| crystal | symmetry | functional | predicted energy band gap [eV] |
|---|---|---|---|
| orthorhombic KLa3Sc2Te7S | Pbcn | ML-HSE | 1.47 |
| monoclinic La2AlRhO6 | P21/c | ML-HSE | 3.30 |
| monoclinic CdRh4S8 | C2/m | ML-HSE | 1.08 |
| tetragonal Zr4CS | I41md | ML-HSE | 0.00 |